Machine-learning estimates, not calculations

compound	space group	system	functional	remark	result
ceria (CeO2)	Fm-3m	Nb on Ce's site next to Zn on Ce's site	ML-HSE06	shallow levels aren't counted	(2-/-) charge transition level above the VBM 3.39 eV
α-quartz GeO2	P3121	Cd on Ge's site next to Sc on Ge's site	surrogate HSE06	shallow levels aren't counted	(3-/2-) charge transition level above the VBM 3.91 eV
cadmium telluride	-	Ti–In complex (Ti_{Cd}–In_{Cd})	estimated HSE06	shallow levels aren't counted	(+/2+) charge transition level above the VBM 0.55 eV
silicon	-	N–Au complex (N_{i}–Au_{Si})	surrogate HSE06	shallow levels aren't counted	(0/+) charge transition level above the VBM 0.13 eV